Surrogate-model predictions for materials that may not exist.

1. TiGeWO$_6$ [#9]: ML-r2SCAN shifted to the HSE06 gap birefringence at 589 nm 0.243
2. calcium pyroarsenate [#111]: ML-r2SCAN highest phonon frequency 941 cm-1